ML estimates for possibly hypothetical materials (not simulated directly):

formula & symmetry & functional & plasma frequency [eV] \\
\hline
Na$_{2}$RuRh$_{3}$Te$_{4}$ (sodium ruthenium rhodium telluride) & P$\bar{4}$m2 & ML-r²SCAN & 2.90 \\
Mg$_{8}$Al$_{3}$Cu$_{3}$Si$_{4}$ (magnesium aluminum copper silicide) & P1 & ML-r²SCAN & 3.71 \\
EuTa7Mo14SeF42 & Amm2 & ML-r2SCAN+rVV10 & 0.53 \\
Nb$_{5}$PtGa$_{4}$ intermetallic & P4/mmm & ML-r²SCAN & 4.82 \\
ZrTi2Co & Cmcm & ML-r²SCAN & 2.96 \\
ZnCa$_{4}$Al$_{8}$ intermetallic & I4/mmm & ML-r²SCAN & 4.24 \\
YTiIrAg intermetallic & F$\bar{4}$3m & ML-r²SCAN & 3.86 \\
Sr8NiPdAu4 & Pm & ML-r²SCAN & 2.25 \\
Ta$_{3}$Co$_{2}$PtAu intermetallic & Cmmm & ML-r²SCAN & 3.00 \\
Ca$_{2}$Zr$_{3}$Hf$_{3}$ intermetallic & P6$_{3}$/mcm & ML-r2SCAN+rVV10 & 2.23 \\
Cu3SiTe & R3 & ML-r2SCAN+rVV10 & 3.40 \\
Ce$_{3}$Al$_{4}$Cl (cerium aluminum chloride) & I4/mcm & ML-r²SCAN & 1.80 \\